# Surrogate-model predictions for possibly hypothetical materials

cubic BSb (space group No. 216), Sb vacancy by ML-HSE06 hybrid DFT (remark: further charges may be stable) => transition level ε(0/-) measured down from the CBM 0.8 eV
tetragonal CdSiAs2 (space group No. 122), Cd antisite on the Si site by ML-r²SCAN with HSE06 band edges (remark: further charges may be stable) => transition level ε(0/-) measured down from the CBM 1.3 eV
BaZnV2O7 (space group P-1), O vacancy by ML-r²SCAN with HSE06 band edges (remark: further charges may be stable) => transition level ε(0/-) measured down from the CBM 0.6 eV
rhombohedral BaTiF6 (space group No. 166), F self-interstitial by ML-HSE06 hybrid DFT (remark: further charges may be stable) => transition level ε(0/-) measured down from the CBM 4.2 eV
Ba2ZrTiO6 (space group Fm-3m), Al on Ti's site by ML-r²SCAN with HSE06 band edges (remark: further charges may be stable) => transition level ε(0/-) measured down from the CBM 3.2 eV
monoclinic BaSc2Si3O10 (space group No. 11), Sc-site Mg by ML-r²SCAN with HSE06 band edges (remark: further charges may be stable) => transition level ε(0/-) measured down from the CBM 5.7 eV
tetragonal LaIn2Te4 (space group No. 126), Te vacancy by ML-HSE06 hybrid DFT (remark: further charges may be stable) => transition level ε(0/-) measured down from the CBM 0.3 eV
cubic ordered Mg0.75Zn0.25O (space group No. 221), Mg-site Li by ML-r²SCAN with HSE06 band edges (remark: further charges may be stable) => transition level ε(0/-) measured down from the CBM 4.0 eV
hexagonal AlS (space group No. 194), S-site N by ML-r²SCAN+rVV10 with HSE06 band edges (remark: further charges may be stable) => transition level ε(0/-) measured down from the CBM 1.7 eV
trigonal In2TeO6 (space group No. 150), O-site N by ML-HSE06 hybrid DFT (remark: further charges may be stable) => transition level ε(0/-) measured down from the CBM 0.5 eV
monoclinic InFe3N4 (space group No. 8), In-site La by ML-HSE06 hybrid DFT (remark: further charges may be stable) => transition level ε(0/-) measured down from the CBM 0.0 eV
cubic ZnBe3Se4 (space group No. 215), Se-site N by ML-r²SCAN with HSE06 band edges (remark: further charges may be stable) => transition level ε(0/-) measured down from the CBM 3.4 eV
orthorhombic Mg8Si7As7P11 (space group No. 24), As-site C by ML-DD-RSH-CAM (remark: further charges may be stable) => transition level ε(0/-) measured down from the CBM 1.4 eV
orthorhombic TmHSe2 (space group No. 19), Se-site N by ML-r²SCAN with HSE06 band edges (remark: further charges may be stable; 4f levels left out) => transition level ε(0/-) measured down from the CBM 2.2 eV
Cs5Os2S4Cl9 (space group Immm), S vacancy by ML-r²SCAN+rVV10 with HSE06 band edges (remark: further charges may be stable) => transition level ε(0/-) measured down from the CBM 0.4 eV
cubic InP (space group No. 216), In-site Mn by ML-r²SCAN with HSE06 band edges (remark: further charges may be stable) => transition level ε(0/-) measured down from the CBM 1.1 eV
Cd3SeS2 (space group Cc), S vacancy by ML-HSE06 hybrid DFT (remark: further charges may be stable) => transition level ε(0/-) measured down from the CBM 0.0 eV
Ag2Ga2SeS3 (space group C2), Ag on Ga's site by ML-HSE06 hybrid DFT (remark: further charges may be stable) => transition level ε(0/-) measured down from the CBM 1.5 eV
Sb2Te2S (space group R-3m), Cl on S's site by ML-r²SCAN+rVV10 with HSE06 band edges (remark: further charges may be stable) => transition level ε(0/-) measured down from the CBM 0.0 eV
monoclinic LuTaO4 (space group No. 13), Ta-site Mo by ML-r²SCAN with HSE06 band edges (remark: further charges may be stable) => transition level ε(0/-) measured down from the CBM 1.7 eV
CuInSiS4 (space group I-4), Sn on S's site by ML-DD-RSH-CAM (remark: further charges may be stable) => transition level ε(0/-) measured down from the CBM 1.0 eV
triclinic ZnIn2Se2S2 (space group No. 1), Se-site Si by ML-r²SCAN+rVV10 with HSE06 band edges (remark: further charges may be stable) => transition level ε(0/-) measured down from the CBM 0.4 eV
monoclinic Lu2Se3 (space group No. 12), Lu-site La by ML-r²SCAN+rVV10 with HSE06 band edges (remark: further charges may be stable) => transition level ε(0/-) measured down from the CBM 0.0 eV
orthorhombic Mg2SiO4 (space group No. 74), O-site N by ML-HSE06 hybrid DFT (remark: further charges may be stable) => transition level ε(0/-) measured down from the CBM 3.7 eV